Within ML-r2SCAN+rVV10, K3Rb3As2Br12 (space group I-42m) is found to have a mh* of 4 m_0.